Machine-learning estimates, not calculations

## hexagonal TaSi₂(10-10) on cubic K(110)
ML-predicted r2SCAN+rVV10 results
work of separation: 1.15 J/m²

## rhombohedral Ni₃Se₂(01-12) on tetragonal AgGaSe₂(103)
ML-predicted r2SCAN+rVV10 results
remark: this method failed a lab check: work of separation
work of separation: 0.91 J/m²

## tetragonal Sr₃SiO₅(110) on orthorhombic YScO₃(110)
ML-predicted r2SCAN+rVV10 results
work of separation: 1.69 J/m²

## P-4m2 AlInP2(100) [zincblende (110)] on P4/nmm PbBrF(001)
ML-predicted r2SCAN+rVV10 results
work of separation: 0.24 J/m²

## P63/mmc Hf(10-11) on Pm-3m SrHg(111)
ML-predicted r2SCAN+rVV10 results
work of separation: 2.03 J/m²

## cubic Fe₃Al(110) on rhombohedral PdCoO₂(01-12)
ML-predicted r2SCAN+rVV10 results
work of separation: 3.54 J/m²

## P4/nmm BiOCl(001) on R-3m CaGa2As2(10-14)
ML-predicted r2SCAN+rVV10 results
work of separation: 0.46 J/m²

## monoclinic Nb₂Se(001) on trigonal BeF₂(10-11)
ML-predicted r2SCAN+rVV10 results
remark: this method failed a lab check: work of separation
work of separation: 0.61 J/m²

## cubic Al(100) on cubic Ti₃AlC(100)
ML-predicted r2SCAN+rVV10 results
work of separation: 2.71 J/m²

## Pm-3m CoAl(100) on Pnma IrGe(011)
ML-predicted r2SCAN+rVV10 results
work of separation: 4.14 J/m²

## P63/mmc MoTe2(0001) on P-3m1 SrZn2P2(0001)
ML-predicted r2SCAN+rVV10 results
work of separation: 0.42 J/m²

## rhombohedral MoS₂(0001) on cubic NaI(100)
ML-predicted r2SCAN+rVV10 results
work of separation: 0.22 J/m²

## P4/mmm FePt(001) on P4/mmm NbRu(111)
ML-predicted r2SCAN+rVV10 results
work of separation: 4.8 J/m²

## P63mc MoN(10-10) on Imm2 Cu2GeTe3(010)
ML-predicted r2SCAN+rVV10 results
work of separation: 1.14 J/m²

## orthorhombic PtSi(011) on orthorhombic PbZrO₃(011)
ML-predicted r2SCAN+rVV10 results
remark: this method failed a lab check: work of separation
work of separation: 1.45 J/m²

## Pb(001) on top of YSi(111)
ML-predicted r2SCAN+rVV10 results
remark: this method has passed no lab check, and failed one on pairs that react
work of separation: 1.15 J/m²